Formula & Symmetry & Theory & Result \\
\hline
germanium carbide & P3m1 & ML-r2SCAN & elastic constant (C44) 142 GPa \\
Ga2AgAl2 & P4/mbm & ML-r2SCAN & permittivity at 633 nm (ε1) -36 \\